At the ML-DFT-HSE06 level, Ba2BiCr2O11P (space group P21/c) shows an estimated energy gap of 3.52 eV.

According to ML-DFT-r2SCAN, BaCu3InS4 (space group Ama2) has a B_0 of 60 GPa.